Machine-learning estimates, not calculations

Crystal, Space group, System, Functional, Remark, Result
3C-SiC, -, defect pair of a lithium interstitial defect and a chromium interstitial defect, ML-HSE06 hybrid DFT, -, binding energy (positive if they attract) (Fermi level at the conduction band's bottom) 0.56 eV
tetragonal rutile SnO2, -, defect pair of a carbon interstitial defect and a substitutional phosphorus impurity at the oxygen site, estimated HSE06 hybrid DFT, shallow levels aren't counted, transition level above valence band (+3/+1) 2.16 eV
rutile GeO2, -, "interstitial antimony diffusion, charge state +5", ML-estimated r2SCAN meta-GGA, -, migration barrier 2.1 eV
anatase TiO2, -, defect pair of a missing titanium atom and a substitutional molybdenum impurity at the titanium site, estimated HSE06 hybrid DFT, shallow levels aren't counted, transition level above valence band (-2/-3) 3.47 eV
C, Fd-3m, Mg on C's site next to interstitial Co, ML-estimated HSE06 hybrid DFT, -, binding energy (positive if they attract) (Mg_C(-2) + Co_i(+1) → Mg_C–Co_i(-1)) 3.72 eV
zinc blende GaAs, F-43m, defect pair of a substitutional hafnium impurity at the gallium site and a substitutional copper impurity at the gallium site, ML-estimated HSE06 hybrid DFT, -, binding energy (positive if they attract) (Cu_Ga(-2) + Hf_Ga(+1) → Cu_Ga–Hf_Ga(-1)) 0.64 eV
zircon-type HfSiO4, -, "interstitial antimony diffusion, charge state +5", ML-estimated r2SCAN meta-GGA, -, migration barrier 1.93 eV
monoclinic Ga2O3, -, defect pair of a substitutional tungsten impurity at the gallium site and a substitutional aluminum impurity at the gallium site, surrogate HSE06 hybrid DFT, shallow levels aren't counted, transition level above valence band (+2/+1) 2.4 eV